Estimated by a model fitted to DFT

## Pt(111) grown on Cu2SnS3(010)
ML-r2SCAN+rVV10 results
remark: this method failed a lab check: work of separation
work of interfacial separation: 2.2 J m-2

## K3As(0001) grown on SnS2(0001)
ML-r2SCAN+rVV10 results
work of interfacial separation: 0.7 J m-2

## HfN(100) grown on InP(110)
ML-r2SCAN+rVV10 results
remark: this method failed a lab check: work of separation
work of interfacial separation: 1.4 J m-2

## K3As(0001) grown on KAlF4(102)
ML-r2SCAN+rVV10 results
work of interfacial separation: 0.4 J m-2

## CrB4(100) grown on FeSi(100)
ML-r2SCAN+rVV10 results
remark: this method failed a lab check: work of separation
work of interfacial separation: 4.4 J m-2

## MoC(11-20) grown on RbLuO2(0001)
ML-r2SCAN+rVV10 results
remark: this method failed a lab check: work of separation
work of interfacial separation: 0.5 J m-2

## ZrSi2(010) grown on Ca2Ta2O7(100)
ML-r2SCAN+rVV10 results
remark: this method failed a lab check: work of separation
work of interfacial separation: 1.6 J m-2

## SiC(110) [F-43m] grown on Cs2ZrCl6(110)
ML-r2SCAN+rVV10 results
work of interfacial separation: 0.7 J m-2

## P63/mmc Ta2GaC(0001) on R-3m Ba2NF(0001)
ML-r2SCAN+rVV10 results
remark: this method failed a lab check: work of separation
work of interfacial separation: 1.3 J m-2

## Ta2B(101) grown on Sn(100)
ML-r2SCAN+rVV10 results
work of interfacial separation: 3.1 J m-2

## HoRh(110) grown on ZnO2H2(001)
ML-r2SCAN+rVV10 results
remark: this method failed a lab check: work of separation
work of interfacial separation: 2 J m-2

## I4/mcm Co2B(110) on P63/mmc SrIn2P2(0001)
ML-r2SCAN+rVV10 results
remark: this method failed a lab check: work of separation
work of interfacial separation: 3.5 J m-2

## Ti(0001)/OsO2(110)
ML-r2SCAN+rVV10 results
remark: this method has passed no lab check, and failed one on pairs that react
work of separation (WoS): 6.4 J m-2

## Al(001) on Mo2N(100) (anti-anatase structure)
ML-r2SCAN+rVV10 results
remark: this method has passed no lab check, and failed one on pairs that react
work of separation (WoS): 2.9 J m-2

## YMg(100) grown on Cu3VS4(100)
ML-r2SCAN+rVV10 results
remark: this method failed a lab check: work of separation
work of interfacial separation: 2.6 J m-2

## Fm-3m TaN(100) on I4/mmm MoSi2(001)
ML-r2SCAN+rVV10 results
work of interfacial separation: 3.4 J m-2

## TiSe2(0001) grown on ScVO4(100)
ML-r2SCAN+rVV10 results
remark: this method failed a lab check: work of separation
work of interfacial separation: 0.3 J m-2

## Pt(111) on ZrO2(111) (baddeleyite structure)
ML-r2SCAN+rVV10 results
remark: this method failed a lab check: a work of adhesion's change between two substrates
work of separation (WoS): 1.2 J m-2

## PtGe(011) grown on Ho(10-10)
ML-r2SCAN+rVV10 results
work of interfacial separation: 3.7 J m-2

## Ti(0001) on LiTaO3(10−10) (lithium niobate structure)
ML-r2SCAN+rVV10 results
remark: this method failed a lab check: a work of adhesion's change between two substrates
work of separation (WoS): 2.8 J m-2

## Pnma TiB(001) on Pnma Nb2C(100)
ML-r2SCAN+rVV10 results
work of interfacial separation: 4.6 J m-2

## Pd13Te3(100) grown on TiW(100) [bcc (100)]
ML-r2SCAN+rVV10 results
work of interfacial separation: 5.3 J m-2

## ScB12(110) grown on NdCd(110)
ML-r2SCAN+rVV10 results
work of interfacial separation: 3.3 J m-2

## Pd(111) grown on YbSi2(11-20)
ML-r2SCAN+rVV10 results
work of interfacial separation: 3.9 J m-2